ML estimates for known or invented materials (not simulated directly):

With ML-r2SCAN+rVV10, we obtain for cubic CrN(100)/rhombohedral MoS₂(0001) (remark: this method failed a lab check) a work of separation per unit area of 0.75 J/m2.
With ML-r2SCAN+rVV10 with HSE06 band edges, we obtain for the hexagonal PtSn(101̄1)/cubic Ge(111) interface (remark: this method failed a lab check) an n-type Schottky barrier of 0.69 eV.
Calculations on SrBe4SnO7 (P63mc) with ML-r2SCAN+rVV10 yield a formation enthalpy of -2.87 eV/atom.
With ML-r2SCAN with HSE06 band edges, we obtain for a Ge self-interstitial in Na₂GeIr₂S₆ (C2/m, no. 12) (remark: further charges may be stable) a donor level (+1/0) above Ev of 1.37 eV.
Calculations on PdGaAl₂ (Fm3̄m, no. 225) with ML-DFT (r2SCAN) yield an intrinsic resistivity at 300 K of 10.6 uOhm cm.
Calculations on Hg₂₄AuV₃O₃₂ (P4/mmm, no. 123) with ML-DFT (r2SCAN) yield a shear modulus G of 14.6 GPa.
With ML-r2SCAN+rVV10, we obtain for a two-layer TiCPH₃O₃ slab (remark: this method failed a lab check) a separation energy per unit area of 0.238 J/m2.
Calculations on NaPt₂Se₃ (P1̄, no. 2) with ML-r2SCAN+rVV10 yield a bulk modulus B0 of 40.3 GPa.
With ML-DFT (r2SCAN), we obtain for Al₁₇B₂₀Co₂₂Fe₄₁ glass (remark: a learned potential made the glass) a formation energy relative to the pure elements of -0.07 eV/atom.
Calculations on TiTa₂Rh (P4mm, no. 99) with ML-DFT (r2SCAN) yield a bulk modulus B0 of 203 GPa.
Calculations on Pt7Al2Si2 (Imm2) with ML-DFT (r2SCAN) yield a predicted VBM–CBM gap of 0.00 eV.
With ML-r2SCAN+rVV10, we obtain for single-layer InSe on a Rh(100) electrode a Wad (unrelaxed) of 1.89 J/m2.